Surrogate-model predictions

At the surrogate r²SCAN+rVV10 level, RbLaO2(0001) grown on Cs2HgO2(110) shows a work of separation per unit area of 0.3 J/m^2.

At the surrogate r²SCAN+rVV10 level, tetragonal MoO2(100) grown on ZnO(10-10) (remark: this method failed a lab check: work of separation) shows a work of separation per unit area of 0.6 J/m^2.